# Machine-learning estimates (not first-principles results)

## Ni₃Pd₂ [R3̄m]
ML-r²SCAN results
ρλ: 7.3 ×10⁻¹⁶ Ω m²

## Ti₃ZnRu₄ [Pmmm]
ML-r²SCAN results
ρλ: 12.0 ×10⁻¹⁶ Ω m²

## Ba₂NiPt₄Sn₃ [P4̄m2]
ML-r²SCAN results
ρλ: 18.7 ×10⁻¹⁶ Ω m²

## Sc₅IrPd₄ [P4/mmm]
ML-r²SCAN results
ρλ: 10.2 ×10⁻¹⁶ Ω m²

## ZrNi₂Ir [P4/mmm]
ML-r²SCAN results
ρλ: 12.7 ×10⁻¹⁶ Ω m²

## Y₃Zr₇SbAs₉ [C2/m]
ML-r²SCAN results
ρλ: 23.3 ×10⁻¹⁶ Ω m²

## VFeAl₁₂ [Amm2]
ML-r²SCAN results
ρλ: 30.4 ×10⁻¹⁶ Ω m²

## Sc2IrZnSn4 [Amm2]
ML-r²SCAN results
ρλ: 24.6 ×10⁻¹⁶ Ω m²